Machine-learning estimates, not calculations

With estimated HSE06, we obtain for a K interstitial paired with a substitutional Hf impurity at the Sc site (K_{i}–Hf_{Sc}) in cubic Sc2O3 (remark: shallow levels aren't counted) a transition level ε(-/0) measured from the VBM of 5.69 eV.

Calculations on a substitutional Ta impurity at the Cd site paired with a substitutional Ge impurity at the Cd site (Ta_{Cd}–Ge_{Cd}) in cubic CdTe with ML-HSE06 (remark: shallow levels aren't counted) yield a transition level ε(+/3+) measured from the VBM of 0.57 eV.

Calculations on a Fe interstitial paired with a N-site vacancy (Fe_{i}–V_{N}) in h-BN [P63/mmc] with ML-HSE06 (remark: shallow levels aren't counted) yield a transition level ε(0/+) measured from the VBM of 2.85 eV.

With surrogate HSE06, we obtain for a substitutional Sr impurity at the Zr site paired with a substitutional Sn impurity at the Zr site (Sr_{Zr}–Sn_{Zr}) in monoclinic ZrO2 [P21/c] (remark: shallow levels aren't counted) a transition level ε(2-/0) measured from the VBM of 1.42 eV.

Calculations on Na on In's site next to P on In's site in bixbyite In2O3 [Ia-3] with ML-predicted HSE06 (remark: shallow levels aren't counted) yield a transition level ε(+/2+) measured from the VBM of 0.46 eV.

Calculations on a substitutional Ti impurity at the Si site paired with a substitutional Ti impurity at the Si site (Ti_{Si}–Ti_{Si}) in 4H-SiC with estimated HSE06 (remark: shallow levels aren't counted) yield a transition level ε(-/0) measured from the VBM of 2.85 eV.

Calculations on a Cr interstitial paired with a substitutional Sc impurity at the Hf site (Cr_{i}–Sc_{Hf}) in monoclinic HfO2 with ML-predicted HSE06 (remark: shallow levels aren't counted) yield a transition level ε(2-/-) measured from the VBM of 5.14 eV.

With ML-predicted HSE06, we obtain for a substitutional Hf impurity at the Be site paired with a substitutional B impurity at the Be site (Hf_{Be}–B_{Be}) in bromellite (BeO) (remark: shallow levels aren't counted) a transition level ε(-/+) measured from the VBM of 6.95 eV.